SrMg₄Pd in Cmcm by ML-DFT (r2SCAN) → volume per atom 25.0 Å3/atom
Ba₂Ir₅Si in I4mm by ML-DFT (r2SCAN) → CIE 1976 lightness 77.2
Ba₆GaAs₆Rh in Pm, at 300 kelvin by ML-DFT (r2SCAN) → heat-capacity-weighted anharmonic phonon linewidth as a percentage of frequency 2.46
Co₂LaSi in P2₁/c by ML-DFT (r2SCAN) → DOS at the Fermi level 0.556 per eV per atom
Sc₄Ta₃Mn₂Al₂Ru₂Pb in Cmmm by ML-DFT (r2SCAN) → Im(ε) at 633 nm 22.3
Sc₃CoSb₂ in Pnma by ML-DFT (r2SCAN) → cohesion energy 4.48 eV atom⁻¹
Se₁₀H₆N₂Te₄Zr in P-1 by ML-r²SCAN+rVV10 shifted to the HSE06 gap → ideal PCE at 0.5 μm absorber thickness (direct transitions only) 24.9 %
C₄H₁₆Cl₂CuHf₄O₈ in P-1 by ML-r²SCAN+rVV10 → stiffness coefficient c33 48 GPa
CsSc(AsO₄)F in Pna2₁ by ML-r²SCAN shifted to the HSE06 gap → ideal PCE at 0.5 μm absorber thickness (direct transitions only) 0.0 %
Ba2Ca3O9 in P2/c, at 300 K by ML-DFT (r2SCAN) → percentage share of four-phonon interactions in the scattering of heat-conducting phonons 15.5
ZnMnTeO₆ in P4₂nm, at 300 kelvin by ML-r²SCAN+U → κ_L 15.0 W m⁻¹ K⁻¹
Cu₅PdNiTe₇ in R3m by ML-r²SCAN+rVV10 → magnetic moment per atom 0.000 Bohr magnetons per atom
Sn(SO3)2 in P21/c by ML-DFT (r2SCAN) → mean vibrational frequency 445 cm^-1
Pd(111) coating on PbO(001) (litharge type) by ML-r²SCAN+rVV10 → interfacial spacing d 2.42 Å
Rb2ReClO8 in F-43m by ML-DFT (r2SCAN) → maximum squared thickness-shear coupling factor 3.6 %
DyCuBH₁₃N₁₀ in P2₁ by ML-r²SCAN+rVV10 (remark: 4f moments left out) → magnetic moment per atom 0.000 Bohr magnetons per atom
cadmium cyanamide (CdCN₂) in P2₁/c, (001) surface, from the bulk band edges by ML-hybrid DFT (HSE06) → E_vac − E_CBM 2.38 eV
Ca₃ZnTe₄ in I-42m by ML-r²SCAN+rVV10 and r²SCAN → maximum shear piezoelectric coefficient d 53 pC/N
Pd₂Ni₂In₃ in C2/m by ML-DFT (r2SCAN) → v_t 2.01 km s⁻¹
Be₂Sn₂As₃P in C2 by ML-DFT (r2SCAN) → maximum longitudinal piezoelectric coefficient e_33* 0.10 C m⁻²
La3BeScSe7 in P63, at 300 K by ML-DFT (r2SCAN) → cutoff frequency for 90% of the phonon heat transport 105 cm^-1
Y2V4O13 in C2221 by ML-DFT (r2SCAN) → pressure coefficient of the band gap dE_g/dP 8 meV/GPa
Mg₂Al₁₀SbRh₄ in P2/m by ML-DFT (r2SCAN) → ρλ along the worst axis 42.2 ×10⁻¹⁶ Ω m²
RbBa₂O(PO₄) in I4/mcm by ML-DFT (r2SCAN) → ω_LO,max at Γ 1077 cm^-1